Source of all values: a machine-learned model estimating the named method's output, not calculations or measurements. Some random noise has been added.

Within the surrogate HSE06 approximation, the defect-pair binding energy (all species neutral, positive for attraction) for a complex of one F atom in place of a host O atom and an extra Pt atom between lattice sites at nearest-neighbour separation in α-quartz SiO2 takes the value about 1.5 eV.
Note that the surrogate HSE06 neutral complex binding energy for one Cu atom adsorbed on the sheet and Pt occupying one Te site in adjacent positions in the monolayer MoTe2 lattice is 1.12 eV.
The binding energy (energy released when two neutral defects form a neutral pair) for the Ga monovacancy as a nearest neighbour of Cu occupying one Ga site in zinc-blende GaAs, according to surrogate HSE06, is 0.1 eV.
As for a pair of adjacent defects in quartz-type GeO2 comprising the Na_i defect and substitutional Br on the O site, the binding energy (energy released when two neutral defects form a neutral pair) with surrogate HSE06 comes out at 0.2 eV.
We consider P occupying one W site and Na at an interstitial site on neighbouring sites in WS2 (P63/mmc), for which the surrogate HSE06 pair dissociation energy (energy needed to split the neutral pair into isolated neutral defects) is 1.5 eV.
Surrogate HSE06 predicts the pair stabilization energy (energy saved by combining two neutral defects into a neutral complex) for a defect pair in SnO2 with the S_O substitutional defect next to one Mg atom in place of a host Sn atom to be about 1.03 eV.
The pairing energy (isolated neutral defects minus neutral pair, positive if bound) obtained with surrogate HSE06 for the nearest-neighbour configuration of substitutional Hf on the Al site and Sb occupying one N site in AlN is -0.4 eV.
For the binding energy (cost of moving the two defects far apart, all species neutral) of the 1NN complex of the Zr_i defect with an interstitial Zn atom in fluorite CaF2, surrogate HSE06 yields about -0.31 eV.
Based on surrogate HSE06, the pair binding energy (neutral charge states, negative if unbound) for a complex of the Pt_Ge substitutional defect and substitutional Be on the Ge site at nearest-neighbour separation in rutile GeO2 is estimated at 1.2 eV.
Checked the surrogate HSE06 defect-defect binding energy for a vacant N site with one Bi atom in place of a host N atom as its nearest neighbour in cubic BN (remark: all defects neutral) and got about 2.5 eV.
